Compound	Space group	Case	Functional	Remark	Result
AlAs0.4375Sb0.5625/GaP0.125Sb0.875 on InAs0.875P0.125(001)	-	-	ML-HSE06+SOC	this method failed a lab check	conduction band step from AlAs0.4375Sb0.5625 to GaP0.125Sb0.875 -0.21 eV
yttrium scandium gold carbide (Y2Sc4Au3C3)	C2/c, #15	-	ML-r2SCAN, quasi-harmonic to first order	-	mean linear thermal expansion coefficient at room temperature from r2SCAN 10.3 ppm/K
film of Ga(010) on Mo2N(001)	-	-	ML-r2SCAN+rVV10	this method failed a lab check	work of interfacial separation per unit area 2.46 J m⁻²
iron molybdenum oxide (Fe2Mo4O15)	P-1, #2	-	ML-r²SCAN	-	predicted E_g 1.97 eV
strontium manganese rhodium oxide (SrMnRhO6)	P312, #149	-	ML-r²SCAN	without LO-TO splitting	highest Γ-point phonon frequency 672 cm-1
barium tin oxide (Ba2Sn3O8)	C2/m, #12	interstitial barium, in the growth limit that most favours this defect	ML-r2SCAN with HSE06 band edges	further charges may be stable	defect formation energy at mid-gap 1.57 eV
Ba2TiGeIr3O13	P4/mmm, #123	-	ML-r²SCAN	-	intrinsic resistivity at 300 K 66 μΩ·cm
Ni(SCN)2	C2/m	(001) surface	ML-r²SCAN	-	ionization potential 6.18 eV
Mo5Ge3C (0001)	P63/mcm, #193	-	ML-r²SCAN	-	WF 4.10 eV
thallium copper gallium oxide (TlCuGaO4)	Cmm2, #35	-	ML-r²SCAN	-	unscreened plasma frequency 1.13 eV
amorphous Ge30Si12Te13S45 (at.%)	-	-	an ML model of a learned potential	-	density (d) 3.24 g/cm³
crystalline Al3Tc on amorphous Al2O3 with 7 O/nm² between them	-	-	ML-r²SCAN	a learned potential made the glass; this method failed a lab check	effective metal work function 3.61 eV
Sc4ZnS2	I4/mmm	(100) surface	ML-RPBE	-	adsorption energy of CO calculated with the RPBE functional -2.51 eV
barium potassium telluride (Ba2K2Te3)	C2/m, #12	neutral missing potassium atom, potassium-rich environment	ML-r²SCAN	-	energy of formation 2.87 eV
SbPd2Te2 (0001)	P63/mmc, #194	-	ML-r²SCAN	-	*OH adsorption energy ΔE from r2SCAN 1.19 eV
Ge6As7	P-6m2, #187	-	ML-r²SCAN	-	shear elastic modulus 18.5 GPa